All values below are estimates from a machine-learned model of what the named method would give, not calculations or measurements. Some random noise has been added.

We report the ML-estimated HSE06 defect-defect binding energy for a defect pair in SiGe, ordered as zinc blende (the real alloy is random) with an extra H atom between lattice sites next to Mg on the Si sublattice (remark: all defects neutral) as 2.0 eV.
For silicon containing interstitial H attached to the dopant-decorated vacancy NV (remark: all defects neutral), the interstitial trapping energy at the ML-estimated HSE06 level of theory is about 2.7 eV.
Next is a single Au interstitial paired with Ni on the Ge sublattice at nearest-neighbour distance in SiGe (F-43m), where ML-estimated HSE06 puts the neutral-state binding energy at about 2.2 eV.
In ML-estimated HSE06, the neutral-pair binding energy associated with a defect pair in germanium with Ti at an interstitial site next to F at an interstitial site is 1.6 eV.
The entry for SiGe, ordered as zinc blende (the real alloy is random) with interstitial W sitting right next to the Zn_Si substitutional defect (remark: all defects neutral) records the ML-estimated HSE06 pair binding energy as 1.7 eV.
